Machine-learning estimates, not calculations

We ran ML-predicted hybrid DFT (HSE06) on the Ca-Hf pair (Ca_Zr–Hf_Zr) in monoclinic ZrO2 [P2_1/c] (remark: shallow levels aren't counted) and found that its (0/2-) defect level above the top of the valence band is 1.26 eV.

When the B-K pair (B_Si–K_Si) in β-Si3N4 [P6_3/m] is calculated with ML-estimated hybrid DFT (HSE06) (remark: shallow levels aren't counted), the (2-/3-) defect level above the top of the valence band is 2.89 eV.

We ran ML-estimated hybrid DFT (HSE06) on the Sc-Fe pair (Sc_Al–Fe_i) in wurtzite AlN (remark: shallow levels aren't counted) and found that its (3+/2+) defect level above the top of the valence band is 0.23 eV.

We ran estimated DFT (r2SCAN) on interstitial Ag diffusion in La2O3 [P-3m1] (hexagonal, charge state 0) and found that its migration barrier is 0.68 eV.

When the S-vacancy pair (S_O–V_O) in rutile SnO2 is calculated with ML-predicted hybrid DFT (HSE06), the binding energy Eb for S_O^0 + V_O^2+ ⇌ (S_O-V_O)^2+ (energy released on pairing) is 0.72 eV.

We ran ML-hybrid DFT (HSE06) on the As-In pair (As_O–In_Hf) in HfZrO4 [Pc] (long-range-ordered alloy) and found that its binding energy Eb for As_O^7+ + In_Hf^- ⇌ (As_O-In_Hf)^6+ (energy released on pairing) is 1.79 eV.

We ran ML-predicted hybrid DFT (HSE06) on the F-Li pair (F_i–Li_i) in HfO2 [Pca2_1] and found that its binding energy Eb for F_i^0 + Li_i^+ ⇌ (F_i-Li_i)^+ (energy released on pairing) is 0.27 eV.

When Nb on Al's site next to Sn on Al's site in alpha-Al2O3 [R-3c] is calculated with ML-hybrid DFT (HSE06) (remark: shallow levels aren't counted), the (+/0) defect level above the top of the valence band is 5.37 eV.